Estimated by a model fitted to DFT

ML-predicted HSE06 predicts that one N atom in an interstitial position immediately neighbouring the Ta_Ga substitutional defect in wurtzite GaN has a binding energy of the pair in charge state +3 of -1.05 eV.
surrogate HSE06 predicts that Fe on Si's site next to N on Si's site in β-Si3N4 [P63/m] has a stabilization energy of the pair in Fe_Si(-1) + N_Si(0) → Fe_Si–N_Si(-1) of 0.82 eV.
ML-predicted HSE06 predicts that As in place of one Ga atom paired with a B atom occupying a Ga site in monoclinic Ga2O3 has a fixed-charge binding energy (q = 0) of 0.34 eV.
ML-predicted HSE06 predicts that the nearest-neighbour configuration of F at a site normally held by O and the P_O substitutional defect in monoclinic ZrO2 has a pair binding energy at total charge -1 of 0.32 eV.
surrogate HSE06 hybrid DFT gives a zirconium atom occupying a molybdenum lattice site adjacent to interstitial vanadium in 2H-MoS₂ [P6₃/mmc, no. 194] an E_bind ((Zr_Mo–vanadiumᵢ)× from Zr_Mo′′ + vanadiumᵢ••, energy released on pairing) of 1.75 eV.
estimated HSE06 gives the Na_Sr substitutional defect and Lu substituting for Ti on neighbouring sites in tetragonal SrTiO3 [I4/mcm] a binding energy for E_F pinned at mid-gap of -0.14 eV.
ML-HSE06 gives the complex formed by the vanadium interstitial and a Pd substitutional in Si a binding energy E_b (positive = bound) for neutral pair from neutral constituents of 1.6 eV.
ML-estimated HSE06 predicts that the H_i-Ni_i pair in diamond has a fixed-charge binding energy for H_i(-1) + Ni_i(0) → H_i–Ni_i(-1) of 1.31 eV.
estimated HSE06 predicts that B on the Ga site paired with an extra, interstitial Cu atom in zinc-blende GaSb has a binding energy evaluated at mid-gap of 0.05 eV.
ML-HSE06 predicts that a single Si atom replacing Zn and Sn occupying one Ga site on neighbouring sites in InGaZnO4 [P2/m] (an ordered alloy) has a binding energy (Fermi level at the valence band's top) of -0.67 eV.
estimated HSE06 predicts that S substituting for Ge next to an extra, interstitial Li atom in germanium has a Fermi-level-dependent binding energy at the conduction band's bottom of 0.65 eV.
ML-HSE06 predicts that a Co_i interstitial beside S substituting for C in 3C-SiC has a binding energy (positive if they attract) (Fermi level at mid-gap) of -1.29 eV.